| formula | space group | case | method | defect formation energy [eV] |
|---|---|---|---|---|
| scandium zinc carbide (Sc3Zn3C) | Fd-3m, #227 | Va_Sc[0] center, under scandium-rich conditions | ML-DFT (r2SCAN) | 3.63 |
| NbFe2Pt3 intermetallic | P4/mmm, #123 | Va_Nb[0] center, under niobium-rich conditions | ML-DFT (PBEsol) | 2.31 |
| CaAgAsO4 | Cmcm, #63 | Va_As[0] center, under arsenic-rich conditions | ML-r²SCAN+U | 8.52 |
| YZnSn2 intermetallic | P4/nmm, #129 | Va_Zn[0] center, under zinc-rich conditions | ML-DFT (r2SCAN) | 0.48 |
| Sc2TiOs3 intermetallic | R-3m, #166 | Va_Ti[0] center, under titanium-rich conditions | ML-DFT (r2SCAN) | 3.82 |
| Bi3TaO7 | C2221 | neutral O vacancy, O-rich | ML-DFT (r2SCAN) | 3.60 |
| Gd2Si2O7 (gadolinium disilicate) | P2_1/c, #14 | Va_Gd[0] center, under gadolinium-rich conditions | ML-DFT (r2SCAN) | 15.02 |
| GaSi3N5 | Pna2_1, #33 | Va_N[0] center, under nitrogen-rich conditions | ML-DFT (r2SCAN) | 4.47 |
| SrGa2S4 (strontium gallium sulfide) | P2_1/c, #14 | Va_Sr[0] center, under strontium-rich conditions | ML-DFT (r2SCAN) | 7.41 |
| FrRb2Al3Ga9As13 | P1, #1 | Va_Ga[0] center, under gallium-rich conditions | ML-DFT (r2SCAN) | 2.70 |
| cadmium silicide (Cd2Si) | Pnma, #62 | Va_Si[0] center, under silicon-rich conditions | ML-DFT (r2SCAN) | 0.25 |
| tantalum titanium phosphide (Ta3TiP2) | P6_3/mmc, #194 | Va_P[0] center, under phosphorus-rich conditions | ML-DFT (r2SCAN) | 3.53 |
| P2O3 | Fdd2 | neutral O vacancy, O-rich | ML-hybrid DFT (HSE06) | 3.45 |
| Nb3Ag5 | P-1 | neutral Ag vacancy, Ag-rich | ML-DFT (r2SCAN) | 1.04 |
| chromium titanium telluride (Cr2TiTe4) | C2/m, #12 | Va_Cr[0] center, under chromium-rich conditions | ML-DFT (r2SCAN) | 1.17 |
| Ti5Si2C3 | R-3m | neutral Si vacancy, Si-rich | ML-DFT (r2SCAN) | 2.03 |